Surrogate-model predictions

With ML-predicted DFT-HSE06, we obtain for In on Ge's site next to Ti on Ge's site in rutile GeO2 [P42/mnm] (remark: shallow levels aren't counted) a transition level above valence band (+1/0) of 0.04 eV. With ML-predicted DFT-r2SCAN, we obtain for diffusion of Si-site S via Si vacancies in silicon carbide [P63mc, No. 186] (4H, q=0) a migration barrier of 5.16 eV. With ML-DFT-HSE06, we obtain for a substitutional Ti impurity at the La site adjacent to a substitutional Ge impurity at the La site in hexagonal lanthana (remark: shallow levels aren't counted) a transition level above valence band (0/-1) of 3.95 eV. With ML-estimated DFT-HSE06, we obtain for a substitutional Re impurity at the Ti site adjacent to a substitutional In impurity at the Ti site in rutile titania [P42/mnm, No. 136] (remark: shallow levels aren't counted) a transition level above valence band (+3/+2) of 0.1 eV. Calculations on C on W's site next to Ca on W's site in 2H-WS2 [P63/mmc] with ML-estimated DFT-HSE06 yield a binding energy (positive if they attract) (C_W(0) + Ca_W(-1) → C_W–Ca_W(-1)) of 1.48 eV. Calculations on interstitial Al adjacent to a substitutional Mn impurity at the Al site in 2H-aluminum nitride with surrogate DFT-HSE06 yield a binding energy (positive if they attract) (between neutral defects) of 4.64 eV. Calculations on a substitutional Sr impurity at the In site adjacent to a substitutional Be impurity at the Zn site in IGZO [P2/m, No. 10] (an ordered alloy) with surrogate DFT-HSE06 (remark: shallow levels aren't counted) yield a transition level above valence band (+1/0) of 0.35 eV. With ML-estimated DFT-HSE06, we obtain for a substitutional S impurity at the N site adjacent to a substitutional Mg impurity at the Si site in β-silicon nitride a binding energy (positive if they attract) (Mg_Si(-2) + S_N(-1) → Mg_Si–S_N(-3)) of -0.43 eV. With ML-DFT-HSE06, we obtain for the vanadium interstitial adjacent to the N interstitial in diamond cubic silicon a binding energy (positive if they attract) (N_i(-1) + vanadium_i(+1) → N_i–vanadium_i(0)) of 2.29 eV. Calculations on a substitutional Zr impurity at the Mg site adjacent to a substitutional Sc impurity at the Mg site in magnesia [Fm-3m, No. 225] with estimated DFT-HSE06 (remark: shallow levels aren't counted) yield a transition level above valence band (+1/0) of 5.99 eV. With estimated DFT-HSE06, we obtain for Ag on Ga's site next to W on Ga's site in zinc-blende GaSb [F-43m] a binding energy (positive if they attract) (Fermi level at the valence band's top) of 0.26 eV. Calculations on a substitutional Zr impurity at the In site adjacent to a substitutional As impurity at the In site in zinc-blende indium(III) phosphide with surrogate DFT-HSE06 yield a binding energy (positive if they attract) (As_In(+2) + Zr_In(+1) → As_In–Zr_In(+3)) of -0.51 eV. With ML-predicted DFT-HSE06, we obtain for Mo migration by the interstitial mechanism in SnO2 [P42/mnm] (rutile, charge +6) a migration barrier of 1.33 eV. Calculations on diffusion of B-site Ge via B vacancies in boron arsenide [F-43m, No. 216] (zinc-blende, q=0) with surrogate DFT-HSE06 yield a migration barrier of 3.88 eV. With ML-predicted DFT-HSE06, we obtain for a substitutional Ga impurity at the Zr site adjacent to a substitutional Ba impurity at the Zr site in m-zirconium dioxide a binding energy (positive if they attract) (Fermi level at mid-gap) of 0.41 eV. With ML-estimated DFT-HSE06, we obtain for Ta interstitial migration in cadmium telluride [F-43m, No. 216] (zinc-blende, q=+2) a migration barrier of 1.26 eV. With ML-predicted DFT-HSE06, we obtain for a substitutional F impurity at the O site adjacent to a substitutional Cu impurity at the Ga site in beta-gallium(III) oxide [C2/m, No. 12] (remark: shallow levels aren't counted) a transition level above valence band (0/-1) of 2.39 eV. Calculations on a substitutional Na impurity at the Ga site adjacent to a Ga-on-As antisite defect in zinc-blende gallium(III) arsenide [F-43m, No. 216] with estimated DFT-HSE06 (remark: shallow levels aren't counted) yield a transition level above valence band (0/-1) of 0.48 eV. Calculations on the Li interstitial adjacent to a substitutional Fe impurity at the Ti site in antiferrodistortive STO with ML-estimated DFT-HSE06 yield a binding energy (positive if they attract) (Fermi level at the host's own trapped hole's level) of 0.09 eV. With ML-DFT-HSE06, we obtain for the Mn interstitial adjacent to a substitutional B impurity at the Ga site in zinc-blende gallium(III) phosphide [F-43m, No. 216] a binding energy (positive if they attract) (B_Ga(0) + Mn_i(0) → B_Ga–Mn_i(0)) of 0.35 eV. Calculations on the H interstitial adjacent to a substitutional As impurity at the In site in cubic indium(III) oxide with surrogate DFT-HSE06 (remark: shallow levels aren't counted) yield a transition level below conduction band (+3/+1) of 0.82 eV. With ML-predicted DFT-HSE06, we obtain for a substitutional In impurity at the Al site adjacent to an As-on-Al antisite defect in zinc-blende aluminum arsenide [F-43m, No. 216] (remark: shallow levels aren't counted) a transition level above valence band (+1/0) of 1.09 eV. With ML-estimated DFT-r2SCAN, we obtain for S interstitial migration in yttrium aluminum garnet [Ia-3d, No. 230] (garnet, q=+2) a migration barrier of 1.22 eV. Calculations on a substitutional W impurity at the Ga site adjacent to a substitutional As impurity at the N site in hexagonal gallium(III) nitride with estimated DFT-HSE06 yield a binding energy (positive if they attract) (As_N(0) + W_Ga(0) → As_N–W_Ga(0)) of 0.62 eV.